formula; space group; functional; mean sound speed [km/s]
Ti₂MnRu₅B₂; P4/mbm; ML-r²SCAN; 4.37
Ni₃Rh₂Au₃; P1; ML-r²SCAN; 2.23
Ce3ReN6; Cmc21; ML-r²SCAN; 2.97
In₃HO; I4/mcm; ML-r²SCAN; 1.59
MgInAlS₄; P-42m; ML-r2SCAN+rVV10; 2.92
NaK3(NH2)4; I-4; ML-r²SCAN; 2.48
MgAgPt₄As; P4/mmm; ML-r²SCAN; 2.35
SmY₂TeSe₂; R-3m; ML-r2SCAN+rVV10; 2.49
BeSiTeO₆; P-31c; ML-r²SCAN; 5.70
C18H16N4O; C2/c; ML-r2SCAN+rVV10; 2.24
MnCu2F6; C2/c; ML-r2SCAN+U; 2.49
HfSr₅; P6/mmm; ML-r²SCAN; 1.78
Ba₂CdCu₃Sb₄; P-4m2; ML-r2SCAN+rVV10; 2.27
CoPd4In5; P4/mmm; ML-r²SCAN; 2.23
Ce₈As₅Se; I-4; ML-r2SCAN+rVV10; 2.59
Ti₈In₄CN₃; P-3m1; ML-r²SCAN; 4.32
Ba6Y2Al4O15; P2/c; ML-r²SCAN; 3.57
TbCu2Sn; P63/mmc; ML-r²SCAN; 2.51
CaMnPtSi₂; I-4m2; ML-r²SCAN; 3.50
Ba₃Ca₃Np₂Sc₄O₁₈; Pca2₁; ML-r²SCAN; 3.74
YCu₃Sc₂S₆; P31m; ML-r2SCAN+rVV10; 3.41
La₄SeO₃; Cmmm; ML-r2SCAN+rVV10; 2.93
BHf₂Zn; Cmcm; ML-r²SCAN; 2.87
Ba₂ZnIn₄Sn; Pmn2₁; ML-r²SCAN; 2.00